Properties predicted by machine learning for possibly hypothetical materials:

NiAs/Ge(001) by ML-r2SCAN with HSE06 band edges (remark: this method failed a lab check) -> electron barrier 0.60 eV
TaSi2 on SiGe(110) by ML-r2SCAN with HSE06 band edges (remark: this method failed a lab check) -> electron barrier 0.68 eV
PtGe2/4H-SiC(0001) by ML-r2SCAN with HSE06 band edges (remark: this method failed a lab check) -> electron barrier 1.65 eV
Be5Au/InAlAs2(110) by ML-r2SCAN with HSE06 band edges (remark: this method failed a lab check) -> electron barrier 0.45 eV
HfSn/AlAs(001) by ML-r2SCAN with HSE06 band edges (remark: this method failed a lab check) -> electron barrier 0.71 eV
RuB2/4H-SiC(0001) by ML-r2SCAN with HSE06 band edges (remark: this method failed a lab check) -> electron barrier 1.57 eV
Nb4N5/Si(111), with H segregation by ML-r2SCAN with HSE06 band edges (remark: this method failed a lab check) -> electron barrier 0.49 eV
VSb2/diamond(001) by ML-r2SCAN with HSE06 band edges (remark: this method failed a lab check) -> electron barrier 4.06 eV
NiAl on AlN(0001) by ML-r2SCAN with HSE06 band edges (remark: this method failed a lab check) -> electron barrier 2.72 eV
TiIr on GaN(000-1) by ML-r2SCAN with HSE06 band edges (remark: this method failed a lab check) -> electron barrier 0.70 eV
Pt2Ge on GaN(000-1) by ML-r2SCAN with HSE06 band edges (remark: this method failed a lab check) -> electron barrier 1.35 eV
PtSn/Si(111), with Al segregation by ML-r2SCAN with HSE06 band edges (remark: this method failed a lab check) -> electron barrier 0.70 eV
PtSi/ZnTe(001) by ML-r2SCAN with HSE06 band edges (remark: this method failed a lab check) -> electron barrier 1.26 eV
NbPtSi/α-Ga2O3(11-20) by ML-r2SCAN with HSE06 band edges (remark: this method failed a lab check) -> electron barrier 0.54 eV
Ni3B on InP(110) by ML-r2SCAN with HSE06 band edges (remark: this method failed a lab check) -> electron barrier 0.32 eV
Na/AlN(0001) by ML-r2SCAN with HSE06 band edges (remark: this method failed a lab check) -> electron barrier 1.66 eV
Ta5Si3/GaAs(001) by ML-r2SCAN with HSE06 band edges (remark: this method failed a lab check) -> electron barrier 0.63 eV
HfC/AlN(10-10) by ML-r2SCAN with HSE06 band edges (remark: this method failed a lab check) -> electron barrier 2.59 eV
YPd3/CdSe(10-10) by ML-r2SCAN with HSE06 band edges (remark: this method failed a lab check) -> electron barrier -0.25 eV
Ti3Pt5 on N-terminated diamond(111) by ML-r2SCAN with HSE06 band edges (remark: this method failed a lab check) -> electron barrier 1.27 eV
Hf2Ga3 on AlGaAs2(001) by ML-r2SCAN with HSE06 band edges (remark: this method failed a lab check) -> electron barrier 0.85 eV
W/GaN(000-1) by ML-r2SCAN with HSE06 band edges (remark: this method failed a lab check) -> electron barrier 1.06 eV
MgPd/GaN(10-10) by ML-r2SCAN with HSE06 band edges (remark: this method failed a lab check) -> electron barrier 1.24 eV
RhGa/Ga2AsP(001) by ML-r2SCAN with HSE06 band edges (remark: this method failed a lab check) -> electron barrier 1.13 eV
NiGe/3C-SiC(001) by ML-r2SCAN with HSE06 band edges (remark: this method failed a lab check) -> electron barrier 0.64 eV
ZrTe3/AlGaN2(000-1) by ML-r2SCAN with HSE06 band edges (remark: this method failed a lab check) -> electron barrier 2.32 eV
Sc2Pt/AlN(10-10) by ML-r2SCAN with HSE06 band edges (remark: this method failed a lab check) -> electron barrier 2.65 eV
Pt3Pb/Si(111), with H segregation by ML-r2SCAN with HSE06 band edges (remark: this method failed a lab check) -> electron barrier 0.67 eV
Ta2C/AlGaSb2(110) by ML-r2SCAN with HSE06 band edges (remark: this method failed a lab check) -> electron barrier 0.27 eV
ErAs/ZnO(10-10) by ML-r2SCAN with HSE06 band edges (remark: this method failed a lab check; 4f levels left out) -> electron barrier -0.15 eV
ZrCr2 on AlN(000-1) by ML-r2SCAN with HSE06 band edges (remark: this method failed a lab check) -> electron barrier 1.73 eV
Zr3Ga2/SiGe(110) by ML-r2SCAN with HSE06 band edges (remark: this method failed a lab check) -> electron barrier 0.53 eV